Surrogate-model predictions

formula	space group	system	theory	remark	result
Si2N2O	Cmc21	P on Si's site next to interstitial C	surrogate HSE06	-	binding energy (positive if they attract) (P_Si(+1) + C_i(+1) → P_Si–C_i(+2)) -0.72 eV
cubic diamond (C)	-	Al–Mn defect pair (Al_{C}–Mn_{i})	surrogate HSE06	-	binding energy (positive if they attract) (Fermi level at the valence band's top) 2.37 eV
3C-SiC	-	vacancy-assisted diffusion of substitutional Mo on Si sites, q = +1	ML-estimated HSE06	-	migration barrier 6.04 eV
Rh	Fm-3m	C migration by the vacancy mechanism, fcc, on Rh's site, paired with a vacancy of Rh	surrogate r²SCAN	-	migration barrier 1.24 eV
wurtzite AlN	-	B–C defect pair (B_{Al}–C_{i})	surrogate HSE06	shallow levels aren't counted	transition level below conduction band (+2/+1) 3.45 eV
α-quartz SiO2	P3_221, #154	Lu–K defect pair (Lu_{Si}–K_{i})	ML-predicted HSE06	shallow levels aren't counted	transition level above valence band (0/-2) 7.32 eV
α-Al2O3	R-3c, #167	Cl–Ni defect pair (Cl_{O}–Ni_{i})	ML-predicted HSE06	-	binding energy (positive if they attract) (Cl_O(-1) + Ni_i(0) → Cl_O–Ni_i(-1)) 1.21 eV
β-Ga2O3	-	vacancy-assisted diffusion of substitutional Cu on Ga sites, q = -4	ML-HSE06	-	migration barrier 1.85 eV
baddeleyite-type HfO2	-	La–Si defect pair (La_{Hf}–Si_{O})	ML-HSE06	-	binding energy (positive if they attract) (La_Hf(-1) + Si_O(+4) → La_Hf–Si_O(+3)) 1.65 eV
zinc-blende ZnS	-	Ta diffusing interstitially, q = +3	estimated HSE06	-	migration barrier 1.38 eV
Y2O3	Ia-3	Ar migration by the interstitial mechanism, bixbyite, charge 0	estimated r²SCAN	-	migration barrier 1.31 eV
rutile SnO2	P42/mnm	C on O's site next to Na on Sn's site	estimated HSE06	-	binding energy (positive if they attract) (Fermi level at the conduction band's bottom) 2.59 eV